Surrogate-model predictions for known or invented materials (not first-principles results)

When Ca2Pd3Sb4 (I4/mmm, No. 139) is calculated with ML-DFT-r2SCAN, the elastic modulus c44 is 17.8 GPa. When HfTaAu2 (Cmcm, No. 63) is calculated with ML-DFT-r2SCAN, the elastic modulus c44 is 70.9 GPa.